ML-r²SCAN gives the CdTe(110)–Ba interface a specific interface energy γi of -3.66 J m⁻². ML-r²SCAN gives the Si(100)–Ti5Ge3 interface, with segregated Li a specific interface energy γi of 0.57 J m⁻². ML-r²SCAN gives the α-Ga2O3(0001)–RhSi interface a specific interface energy γi of 0.71 J m⁻². ML-r²SCAN predicts that the 3C-SiC(110)–Ag3In interface has a specific interface energy γi of 2.30 J m⁻².